At the ML-r²SCAN level, amorphous Fe67Y21Sc6Ga6 (remark: a learned potential made the glass) shows a mass density ρm of 6.18 g/cm³.
At the ML-r2SCAN with HSE06 band edges level, the SrSi/AlGaN2(0001) metal-semiconductor junction (remark: this method failed a lab check) shows an n-type barrier height of 0.57 eV.
At the ML model of the study of adsorption in HSE06 (starting from r2SCAN+rVV10's structures) level, the (100) surface of WMo3 (Fm-3m) shows an E_ads(H) from HSE06 of -0.91 eV.
At the ML-r2SCAN+U level, BiAl2MnO8 (Cmmm) shows a shear modulus G of 112 GPa.
According to ML-r²SCAN, a-ZrO2 with a crystalline HfYC2 metal gate (remark: a learned potential made the glass) has an unrelaxed work of separation of 4.25 J/m2.
At the ML-DD-RSH-CAM level, an iodine-on-tellurium substitution in Al2SrTe7As2 (P-1) (remark: further charges may be stable) shows a charge-state transition level (0/−) referenced to the VBM of 1.19 eV.
At the ML-r2SCAN+rVV10 level, one palladium and one selenium atom with their lattice sites swapped in PdCoSe3 (P-1) (charge: 0) shows a defect formation energy E_form of a closely spaced antisite pair of 1.85 eV.
At the ML-r2SCAN+rVV10 level, bilayer YOCl (remark: this method failed a lab check) shows an interfacial work of separation of 0.266 J/m2.